Estimates for ideal, clean interfaces

P6/mmm NdGa2(10-12) on I4/mmm In(001)
functional: ML-predicted r2SCAN+rVV10
work of separation: 1.7 J/m²

silver(110) with a La₂BiO₂(101) overlayer
functional: ML-predicted r2SCAN+rVV10
work of separation: 1.23 J/m²

PtCoO₂(0001) with a LaRh₂(111) overlayer
functional: ML-predicted r2SCAN+rVV10
work of separation: 4.41 J/m²